Surrogate-model predictions

Migration of the Mn$_\text{Ga}$–V$_\text{Ga}$ pair in zinc-blende GaAs (q = -4) was studied in surrogate HSE06 hybrid DFT, where its migration barrier equals 2 eV.
Within surrogate r2SCAN meta-GGA, interstitial Fe (Fe$_\text{i}$) diffusion in orthorhombic YF$_{3}$ (q = +1) is found to have a migration barrier of 1.15 eV.